formula & symmetry & method & n at 589 nm \\
\hline
PbLaCrSnO6 & Pc & ML-r2SCAN+U shifted to the HSE06 gap & 2.34 \\
CeOCl2 & C2/m & ML-r2SCAN+rVV10 shifted to the HSE06 gap & 2.35 \\
ordered NaI$_{0.2}$Br$_{0.8}$ & C2/m, No. 12 & ML-r2SCAN shifted to the HSE06 gap+SOC & 1.76 \\
Fr$_{2}$Rb$_{5}$O$_{2}$Br$_{3}$ & I4/mmm, No. 139 & ML-r2SCAN+rVV10 shifted to the HSE06 gap & 1.77 \\
SrLaF$_{5}$ & C2/c, No. 15 & ML-r2SCAN shifted to the HSE06 gap & 1.54 \\
K$_{3}$OCl & P6$_{3}$/mmc, No. 194 & ML-r2SCAN+rVV10 shifted to the HSE06 gap & 1.66 \\
BaCdV$_{2}$O$_{7}$ & P-1, No. 2 & ML-r2SCAN shifted to the HSE06 gap & 2.06 \\
C$_{13}$H$_{11}$Br$_{2}$N & P-1, No. 2 & ML-r2SCAN+rVV10 shifted to the HSE06 gap & 1.91 \\
Mg2SnCeN4 & I-42m & ML-r2SCAN shifted to the HSE06 gap & 2.82 \\
RaNa(SeO$_{3}$)$_{2}$ & C2/c, No. 15 & ML-r2SCAN shifted to the HSE06 gap & 1.79 \\
C$_{4}$H$_{12}$Cl$_{2}$PdS$_{2}$ & P2$_{1}$/c, No. 14 & ML-r2SCAN+rVV10 shifted to the HSE06 gap & 1.88 \\
CsBiSe$_{2}$ & R-3m, No. 166 & ML-r2SCAN+rVV10 shifted to the HSE06 gap & 3.47 \\
Cd$_{2}$Cu(BO$_{3}$)$_{2}$ & C2/m, No. 12 & ML-r2SCAN shifted to the HSE06 gap & 1.87 \\
SrP$_{2}$ & C2/m, No. 12 & ML-r2SCAN+rVV10 shifted to the HSE06 gap & 3.45 \\
ordered Ba$_{0.2}$Sr$_{0.4}$Ca$_{0.4}$F$_{2}$ & R-3m, No. 166 & ML-r2SCAN shifted to the HSE06 gap & 1.49 \\
In$_{2}$TeS$_{4}$ & I4/m, No. 87 & ML-r2SCAN+rVV10 shifted to the HSE06 gap & 2.99 \\
Re$_{2}$O$_{4}$Br$_{5}$ & P-1, No. 2 & ML-r2SCAN+rVV10 shifted to the HSE06 gap & 2.57 \\
Sr3YP3 & P213 & ML-r2SCAN+rVV10 shifted to the HSE06 gap & 3.55 \\
Ca$_{3}$CoNb$_{2}$O$_{9}$ & P2$_{1}$/c, No. 14 & ML-r2SCAN+U shifted to the HSE06 gap & 2.20 \\
ZnIn$_{2}$Se$_{3}$S & P1, No. 1 & ML-r2SCAN+rVV10 shifted to the HSE06 gap & 2.81 \\
TlSi$_{3}$BiSeS$_{8}$ & P2$_{1}$/m, No. 11 & ML-r2SCAN shifted to the HSE06 gap & 2.73 \\
Mn(PO3)2 & Pa-3 & ML-r2SCAN+U shifted to the HSE06 gap & 1.59 \\
Bi$_{2}$Pd$_{3}$S$_{6}$ & P-3m1, No. 164 & ML-r2SCAN shifted to the HSE06 gap & 4.85 \\
SrTm$_{2}$S$_{4}$ & Pnma, No. 62 & ML-r2SCAN+rVV10 shifted to the HSE06 gap & 2.45 \\